Machine-learning estimates, not calculations

When the Ta-terminated TaN(10−11) (tungsten carbide structure)/Pb(111) interface is calculated with surrogate r2SCAN+rVV10 (remark: this method has passed no lab check, and failed one on pairs that react), the work of separation (WoS) is 2.4 J/m2.
When the MgB2(10-10)/Y2GeO5(20-1) interface is calculated with surrogate r2SCAN+rVV10 (remark: this method failed a lab check: work of separation), the work of interfacial separation is 2.4 J/m2.
We ran surrogate r2SCAN+rVV10 on the V(111)/Ho(10-11) interface and found that its work of interfacial separation is 3.3 J/m2.
We ran surrogate r2SCAN+rVV10 on the Sn(110)/PtCoO2(0001) interface and found that its work of interfacial separation is 4.1 J/m2.